According to ML-HSE06+SOC, In<sub>x</sub>Ga<sub>1−x</sub>As (x = 0.4375)/GaAs<sub>1−x</sub>Sb<sub>x</sub> (x = 0.125) on InP(001) (remark: this method failed a lab check) has a hole barrier from the first layer into the second of -0.2 eV.
According to ML-HSE06+SOC, GaAs<sub>1−x</sub>P<sub>x</sub> (x = 0.0625)/AlAs<sub>1−x</sub>P<sub>x</sub> (x = 0.6875) on InP(001) (remark: this method failed a lab check) has a hole barrier from the first layer into the second of 0.7 eV.
At the ML-HSE06+SOC level, ZnSe0.5Te0.5/In0.3125Ga0.6875P on GaAs(001) (remark: this method failed a lab check) shows a hole barrier from the first layer into the second of 0.3 eV.
According to ML-HSE06+SOC, Al0.5625Ga0.4375N/In0.25Al0.75N on GaN(0001) (remark: this method failed a lab check) has a hole barrier from the first layer into the second of -0.2 eV.
According to ML-HSE06+SOC, Zn0.75Mg0.25Se/ZnSe on MgS0.6875Se0.3125(110) (remark: this method failed a lab check) has a hole barrier from the first layer into the second of -0.2 eV.
According to ML-HSE06+SOC, Si<sub>0.0625</sub>Ge<sub>0.84375</sub>Sn<sub>0.09375</sub>/Si<sub>1−x</sub>Ge<sub>x</sub> (x = 0.40625) on Si(110) (remark: this method failed a lab check) has a hole barrier from the first layer into the second of 0.8 eV.
At the ML-HSE06+SOC level, AlAs<sub>1−x</sub>Sb<sub>x</sub> (x = 0.125)/Al<sub>x</sub>Ga<sub>1−x</sub>As (x = 0.625) on GaAs(001) (remark: this method failed a lab check) shows a hole barrier from the first layer into the second of 0.1 eV.
At the ML-HSE06+SOC level, Zn<sub>0.3125</sub>Cd<sub>0.6875</sub>S<sub>0.4375</sub>Te<sub>0.5625</sub>/In<sub>x</sub>Al<sub>1−x</sub>As (x = 0.8125) on CdS<sub>0.75</sub>Te<sub>0.25</sub>(001) (remark: this method failed a lab check) shows a hole barrier from the first layer into the second of -0.2 eV.
According to ML-HSE06+SOC, CdS0.8125Te0.1875/Hg0.5Zn0.3125Cd0.0625Mg0.125S on GaAs(001) (remark: this method failed a lab check) has a hole barrier from the first layer into the second of 0.5 eV.
At the ML-HSE06+SOC level, In<sub>0.25</sub>Al<sub>0.125</sub>Ga<sub>0.625</sub>N/AlN on Al<sub>0.1875</sub>Ga<sub>0.8125</sub>N(10−10) (remark: this method failed a lab check) shows a hole barrier from the first layer into the second of 0.9 eV.
At the ML-HSE06+SOC level, GaAs<sub>1−x</sub>Sb<sub>x</sub> (x = 0.6875)/Al<sub>x</sub>Ga<sub>1−x</sub>As (x = 0.25) on InAs(001) (remark: this method failed a lab check) shows a hole barrier from the first layer into the second of 0.3 eV.
According to ML-HSE06+SOC, In<sub>x</sub>Ga<sub>1−x</sub>As (x = 0.125)/Al<sub>0.8125</sub>Ga<sub>0.1875</sub>As<sub>0.4375</sub>Sb<sub>0.5625</sub> on In<sub>0.25</sub>Ga<sub>0.75</sub>As(001) (remark: this method failed a lab check) has a hole barrier from the first layer into the second of -0.2 eV.